A fitted model's guesses for materials that may not exist.

[ML-r²SCAN+rVV10 with HSE06 band edges] Pnma Ca2Si(011) on Fm-3m HgF2(110): valence band lineup (Ca2Si measured from HgF2) = 2.80 eV
[ML-r2SCAN] amorphous Al52Hf39Si9 oxide (remark: a learned potential made the glass): DC dielectric constant = 12.0